ML-r2SCAN+rVV10 gives amorphous Ta₂₁.₈Ti₅.₁B₃.₃O₆₉.₇ (remark: a learned potential made the glass) a density of 6.59 g/cm³.
ML-r2SCAN predicts that a neutral missing hafnium atom (VHf) in Cr5 Hf1 (space group F4̄3m) (Hf-rich) has an energy of formation of 4.09 eV.
ML-r2SCAN gives Ge7 Ir1 Pd2 Rh14 Si8 Sr8 (space group Cmmm) a Drude plasma energy ħΩ_p of 2.90 eV.
ML-r2SCAN+rVV10 gives amorphous Ti55La38Zn7 oxide (remark: a learned potential made the glass) a density of 5.11 g/cm³.